Surrogate-model predictions

{"compound": "polar orthorhombic HfO2", "system": "substitutional P on the Hf site and an extra N atom between lattice sites on neighbouring sites", "method": "ML-estimated HSE06", "remark": "shallow levels aren't counted", "-4/-6 ionization level above the VBM [eV]": 5.98}
{"compound": "4H-SiC", "system": "nearest-neighbour configuration of the Be_i defect and the Al_Si substitutional defect", "method": "ML-estimated HSE06", "binding energy when E_F lies at the conduction band's bottom [eV]": 0.19}